Machine-learning estimates, not calculations

Pm3̄m BaMoO₃(100) with a P6/mmm VB₂(101̄2) overlayer by ML-predicted r2SCAN+rVV10 -> work per unit area to separate the interface into two free surfaces 3.69 J/m2
Fm-3m NiSi2(111) on P3121 Se(10-10) by ML-predicted r2SCAN+rVV10 (remark: this method failed a lab check: work of separation) -> work per unit area to separate the interface into two free surfaces 1.11 J/m2
F4̄3m BP(110) with a P4/mmm FePt(001) overlayer by ML-predicted r2SCAN+rVV10 (remark: this method failed a lab check: work of separation) -> work per unit area to separate the interface into two free surfaces 4.3 J/m2
R3̄m RbLaO₂(0001) with a P6₃/mmc GaS(0001) overlayer by ML-predicted r2SCAN+rVV10 -> work per unit area to separate the interface into two free surfaces 0.21 J/m2
Pna2₁ BiInO₃(110) with a Fm3̄m GeTe(100) overlayer by ML-predicted r2SCAN+rVV10 -> work per unit area to separate the interface into two free surfaces 0.62 J/m2
C2/m Ni3Sn4(20-1) on P-3m1 La2O2S(0001) by ML-predicted r2SCAN+rVV10 (remark: this method failed a lab check: work of separation) -> work per unit area to separate the interface into two free surfaces 0.85 J/m2
P2₁/m PbTi₃O₇(100) with a Cmce Ga(001) overlayer by ML-predicted r2SCAN+rVV10 (remark: this method failed a lab check: work of separation) -> work per unit area to separate the interface into two free surfaces 0.7 J/m2
Imma MgB₇(001) with an I4/mmm In(101) overlayer by ML-predicted r2SCAN+rVV10 (remark: this method failed a lab check: work of separation) -> work per unit area to separate the interface into two free surfaces 1.84 J/m2
P6/mmm TaB₂(101̄1) with an I4/m Nb₅Se₄(100) overlayer by ML-predicted r2SCAN+rVV10 -> work per unit area to separate the interface into two free surfaces 0.9 J/m2
R3̄ MgPSe₃(0001) with a R3̄m PdCoO₂(0001) overlayer by ML-predicted r2SCAN+rVV10 (remark: this method failed a lab check: work of separation) -> work per unit area to separate the interface into two free surfaces 2.28 J/m2
Mo(110)–YAlO₃(001) (orthorhombic perovskite structure) interface by ML-predicted r2SCAN+rVV10 (remark: this method failed a lab check: a work of adhesion's change between two substrates) -> reversible work per unit area to separate the interface into two free surfaces 1.99 J/m2
Cmcm TaB(001) with a P4/nmm ZrS(001) overlayer by ML-predicted r2SCAN+rVV10 -> work per unit area to separate the interface into two free surfaces 2.05 J/m2